- Sc impurity in Al at T = 750 K: ML-r²SCAN intergranular segregation free energy -0.36 eV
- Co2NbS2U12V5 in I4/mmm: ML-r²SCAN plasma energy 2.12 eV
- IrO4Sn (100) surface in P2/m: an ML model of the study of adsorption in HSE06 (starting from r2SCAN+rVV10's structures) ΔE_O* (HSE06) 3.63 eV
- non-crystalline Si16.3La8Ta4.6Nb4.3O66.8: ML-r2SCAN+rVV10 (remark: a learned potential made the glass) mass per unit volume 4.50 g cm⁻³
- Cu3NiRh in P63mc: ML-r2SCAN+rVV10 estimated energy gap 0.00 eV
- PbBi8Si7O28 in Cm: ML-DD-RSH-CAM with spin-orbit coupling estimated energy gap 3.70 eV
- In0.875Al0.125As0.6875P0.3125/In0.0625Al0.9375Sb on In0.125Al0.875Sb(001): ML-HSE06 + SOC (remark: this method failed a lab check) valence band offset (In0.875Al0.125As0.6875P0.3125 relative to In0.0625Al0.9375Sb) -0.18 eV
- Cd6MnO8 in Fm-3m: ML-HSE estimated energy gap 1.74 eV
- LiCl(100) [Fm-3m]/MgTe2O5(110) [Pbcn] interface, coincidence cell 2: ML-r2SCAN+rVV10 (remark: this method failed a lab check) ideal work of separation 0.35 J/m^2
- AlInPt6 in Fm-3m: ML-r²SCAN plasma energy 4.54 eV
- non-crystalline Hf15.5Al12Zr7.8O64.7: ML-r2SCAN+rVV10 (remark: a learned potential made the glass) formation energy relative to the pure elements -3.56 eV per atom
- I-42m Zr3GeO8(101) on Pm-3m TlCl(100): ML-r2SCAN+rVV10 with HSE06 band edges valence band offset (Zr3GeO8 relative to TlCl) -1.63 eV
- Fe2B(001) [I4/mcm]/GaAs(100) [F-43m] interface: ML-r2SCAN+rVV10 with HSE06 band edges (remark: this method failed a lab check) n-SBH 1.06 eV
- CoDyPd (010) surface in Cmcm: ML-r²SCAN electron work function 3.61 eV
- non-crystalline Hf28.2La3.5Al3.5O60.2N4.5: ML-r2SCAN+rVV10 (remark: a learned potential made the glass) mass per unit volume 8.72 g cm⁻³
- TaRu on Ge(111): ML-r2SCAN with HSE06 band edges (remark: this method failed a lab check) n-SBH 0.61 eV
- AgCaHgLaO4 in P2/c: ML-r2SCAN, averaged at 300 K, over all directions mean hole effective mass m_h* 2.38 mₑ
- amorphous Si97Mg3 oxide: an ML model of a learned potential density (d) 2.19 g cm⁻³
- GeO4Sn in Cmmm, Mn dopant on a Sn site (Mn_Sn): ML-HSE (remark: further charges may be stable) charge-state transition level (0/-) referenced to the VBM 2.34 eV
- TaW2Os in Cmcm, (010) surface: ML-r²SCAN electron work function 4.90 eV
- B4CN3Rb in Pccn: ML-r²SCAN electron band mass 0.58 mₑ
- ErO3Rh (100) surface in Pnma, from the bulk band edges: ML-HSE (remark: 4f levels left out) ionization potential 5.77 eV
- NaLi2AsO4 in Pmn21: ML-r²SCAN low-frequency dielectric constant 5.66
- film of YScO3(001) [Pnma] on KMgH3(110) [Pm-3m]: ML-r2SCAN+rVV10 with HSE06 band edges valence band offset (YScO3 relative to KMgH3) -0.75 eV
- ReSi10W4 in I4/mmm: ML-r²SCAN plasma energy 3.21 eV
- Rh(001) on MgF2(100) (rutile structure): ML-r2SCAN+rVV10 with HSE06 band edges n-SBH 3.22 eV
- GdCo3Ni2 in Amm2: ML-r²SCAN (remark: without LO-TO splitting) top zone-centre optical mode 321 cm⁻¹
- SiO2/HfO2 (amorphous, oxide dipole layer with Al/Rb = 75/25): ML-r²SCAN (remark: a learned potential made the glass; this method failed a lab check; the HfO2 is largely crystalline) threshold voltage shift -0.569 V
- Al2O2Se in Cc, Al vacancy (V_Al): ML-HSE (remark: further charges may be stable) charge-state transition level (0/-) referenced to the VBM 1.28 eV
- BaCuAuGe2 in I-4m2, (112) surface: ML-r²SCAN ΔE_NH3* (r2SCAN) -0.75 eV
- Hf3Ni4Sb4 in I-42m: ML-r2SCAN+rVV10, without spin-orbit coupling, averaged at 300 K, over all directions mean hole effective mass m_h* 0.72 mₑ
- film of NaInSe2(10-14) [R-3m] on ZnSnP2(110) [I-42d]: ML-r2SCAN+rVV10 with HSE06 band edges valence band offset (NaInSe2 relative to ZnSnP2) -1.01 eV